Machine-learning estimates, not calculations

According to estimated r2SCAN+rVV10, face-centered cubic Au(100) on an anticotunnite Cs2S(100) substrate (remark: this method failed a lab check: work of separation) has an ideal work of separation of 0.54 J/m².

According to estimated r2SCAN+rVV10, tetragonal RbAlF4(100) on an orthorhombic Ag3PS4(010) substrate has an ideal work of separation of 0.32 J/m².

According to estimated r2SCAN+rVV10, orthorhombic Pd7Se4(110) on a loellingite FeAs2(001) substrate (remark: this method failed a lab check: work of separation) has an ideal work of separation of 2.3 J/m².

According to estimated r2SCAN+rVV10, Fm-3m Co2MnGa(110) on Pnma TiB(101) has an ideal work of separation of 4.28 J/m².

According to estimated r2SCAN+rVV10, cubic TaN(100) on a cubic SrMg(110) substrate has an ideal work of separation of 1.54 J/m².

At the estimated r2SCAN+rVV10 level, B35 CoSn(10-10) on an orthorhombic ZnSiN2(100) substrate (remark: this method failed a lab check: work of separation) shows an ideal work of separation of 2.01 J/m².

At the estimated r2SCAN+rVV10 level, P63/mmc PtSn(10-10) on R-3m Sr2NI(0001) (remark: this method failed a lab check: work of separation) shows an ideal work of separation of 0.27 J/m².

According to estimated r2SCAN+rVV10, B2 ThTe(111) on a face-centered cubic Pd(111) substrate has an ideal work of separation of 4.07 J/m².

At the estimated r2SCAN+rVV10 level, bcc Cs(110) on an orthorhombic Ca2Ga2O5(010) substrate (remark: this method failed a lab check: work of separation) shows an ideal work of separation of 0.9 J/m².

According to estimated r2SCAN+rVV10, orthorhombic Cr3C2(101) on a hexagonal AgCoO2(10-10) substrate (remark: this method failed a lab check: work of separation) has an ideal work of separation of 2.79 J/m².

At the estimated r2SCAN+rVV10 level, tetragonal CoGa3(111) on an orthorhombic LaAsTe(001) substrate (remark: this method failed a lab check: work of separation) shows an ideal work of separation of 1.34 J/m².

According to estimated r2SCAN+rVV10, cubic Li2Se(110) on a monoclinic BaBiO3(111) substrate has an ideal work of separation of 0.96 J/m².